Neural-network predictions for real and hypothetical materials

According to ML-r²SCAN+rVV10, Na₂MgSnS₄ (I4̄2m) has a m* of holes parallel to the (001) plane of 1.31 m_0.

At the ML-r²SCAN+rVV10 level, Ag₂CdGeS₄ (I4̄2m) (calculated at 300 K) shows a Wigner coherence term as a percentage of total κL of 19.7.